## AlFe$_{14}$ (P4$_2$/mnm)
ML-DFT (r2SCAN) results
shear modulus of elasticity: 61 GPa

## ZnAg$_2$SiTe$_4$ (I$\bar{4}$)
ML-r²SCAN+rVV10 results
remark: without LO-TO splitting
highest-frequency Γ mode without LO–TO splitting: 334 cm-1

## Zr16Al7Si14Ir36Pt5 (Amm2)
ML-DFT (r2SCAN) results
bulk modulus B$_0$: 243 GPa

## glassy Fe$_{0.59}$Ta$_{0.11}$B$_{0.3}$
ML-DFT (r2SCAN) results
remark: a learned potential made the glass; the modulus is about 15% above a fully relaxed glass's
Young's modulus (Y): 202 GPa

## Ca$_4$Sr$_{12}$I$_7$N$_8$F (Imm2), I vacancy
ML-hybrid DFT (HSE06) results
remark: further charges may be stable
acceptor level (0/-1) above E$_v$: 2.51 eV

## monolayer WSSe (S side down) contacted by Co(0001)
ML-r²SCAN+rVV10 with HSE06 band edges results
remark: this method failed a lab check
n-type Schottky barrier: 0.58 eV

## MgO (C2/m), O self-interstitial
an ML model of the study of a defect (r²SCAN+rVV10, against HSE06's band edges) results
remark: further charges may be stable
defect formation energy (DFE) with E$_F$ at the center of the band gap, under defect-favoring growth conditions: 2.94 eV

## silicon aluminum titanium oxynitride glass (Al/(Si+Al+Ti) = 0.17, Ti/(Si+Al+Ti) = 0.14, N/(N+O) = 0.37)
ML-DFT (r2SCAN) results
remark: a learned potential made the glass
estimated band gap including tail states: 2.00 eV